Surrogate-model predictions for known or invented materials

YSe/4H-SiC(000-1) Schottky contact | ML-r2SCAN meta-GGA | interface energy 1.45 J m-2
HfB2(0001)/NdBO3(011) interface | ML-r2SCAN+rVV10 with HSE06 band edges (remark: this method failed a lab check; 4f levels left out) | n-type Schottky barrier height 2.23 eV
Ru(0001) on NiGe(011) (MnP structure) | ML-r2SCAN+rVV10 (remark: this method failed a lab check) | work of separation 3.33 J m-2
64.9PbO·26.4Y2O3·8.8Ta2O5 glass | ML-r2SCAN meta-GGA (remark: a learned potential made the glass) | static relative permittivity 20.7
CrNi6Sn(100) in C2/c | ML-r2SCAN meta-GGA | surface energy σ 1.95 J m-2
ordered BaTe0.25Se0.75 in Pmmm | ML-r2SCAN+rVV10 | ΔEf -2.31 eV/atom
46.5TiO2·45.4GeO2·8.1Bi2O3 glass | ML-r2SCAN+rVV10 (remark: a learned potential made the glass) | elastic modulus (E) 74 GPa
LiAgBi4Te6Cl2 in P-1, antisite bismuth on the silver sublattice (Bi_{Ag}), in the growth that favours it most | ML-r2SCAN+rVV10 with HSE06 band edges (remark: further charges may be stable) | formation energy ΔEf with the Fermi level at the center of the bandgap 0.15 eV
Ge2V2Se7 in C2/c | ML-r2SCAN+U and HSE06 | low-frequency dielectric constant 9.7
Ca2Sn (dicalcium stannide) in Pnma, hydrogen interstitial (H_{i}) | ML-HSE06 hybrid DFT (remark: further charges may be stable) | (-/0) acceptor level above the valence band 0.04 eV
a-SiO2–Ta3Re interface | ML-r2SCAN meta-GGA (remark: a learned potential made the glass) | unrelaxed W_sep 2.50 J m-2
Sr2PtGa10 in I4/mmm | ML-HSE06 hybrid DFT | estimated Eg 0.00 eV
β-In0.25Ga1.75O3/β-Al0.75Ga1.25O3 on β-Al0.75Ga1.25O3(010) | an ML model of a dielectric-dependent hybrid with spin–orbit coupling (remark: this method failed a lab check) | VBO (β-In0.25Ga1.75O3 − β-Al0.75Ga1.25O3) -0.02 eV
62B2O3·38Y2O3 glass | ML-r2SCAN+rVV10 (remark: a learned potential made the glass) | formation energy relative to the pure elements -3.12 eV/atom
NdDyTe2(10-10) in P63mc | ML-r2SCAN+rVV10 | work function 3.36 eV
68.3SiO2·24.2Al2O3·7.5ZnO glass | ML-r2SCAN+rVV10 (remark: a learned potential made the glass) | elastic modulus (E) 84 GPa
CdIn2SnP4 in I-4 | ML-HSE06 hybrid DFT | electronic part of the relative permittivity (εel) 9.6
RaTi2O5 in Pnma | ML-r2SCAN meta-GGA (remark: without LO-TO splitting) | highest optical phonon frequency at Γ 893 1/cm
Au8NbO4(SbO4)7 in C2 | ML-HSE06 hybrid DFT | estimated Eg 2.89 eV
CsNb4Br11 in Pmma, substitutional selenium on the bromine site (Se_{Br}) | ML-r2SCAN+rVV10 with HSE06 band edges (remark: further charges may be stable) | (0/+) donor level above the valence band 0.10 eV
Sb2Se3 (antimony selenide) in P21/c, substitutional bromine on the selenium site (Br_{Se}) | ML-HSE06 hybrid DFT (remark: further charges may be stable) | (0/+) donor level above the valence band 1.28 eV
S(PO4)F(110) in C2/c, from the bulk band edges | ML-r2SCAN+U | ionization energy 9.15 eV
Ca3Co6Sn5 in Immm | ML-r2SCAN meta-GGA | ΔEf -0.17 eV/atom
non-crystalline Al (mass density 3.254 g cm⁻³) | ML-r2SCAN+rVV10 (remark: a learned potential made the glass) | formation energy relative to the pure elements 0.15 eV/atom
AuNpCl6 in P-1 | ML-HSE06 hybrid DFT | estimated Eg 1.96 eV
Hf4GaSi(201) in P4/mcc | ML-r2SCAN meta-GGA | work function 3.99 eV
non-crystalline Fe79Mg9B12 | ML-r2SCAN meta-GGA (remark: a learned potential made the glass) | formation energy relative to the pure elements 0.08 eV/atom
Ac2Te3 in Cc | ML-HSEsol | low-frequency dielectric constant 19.2
Ta4PdS in P4/mcc | ML-r2SCAN meta-GGA | shear modulus 83 GPa
Ca3Cd9Cu2Ge5(110) in P4mm | ML-BEEF-vdW, on RPBE's structures | BEEF-vdW oxygen adsorption energy E_ads -0.69 eV
In (indium) in I4/mmm, Ir at infinite dilution | ML-r2SCAN meta-GGA | enthalpy of solution from the pure element 0.75 eV
Sc4La2O9 in P-3c1, lanthanum vacancy (V_{La}) | ML-r2SCAN with HSE06 band edges (remark: further charges may be stable) | (0/+) donor level above the valence band 1.02 eV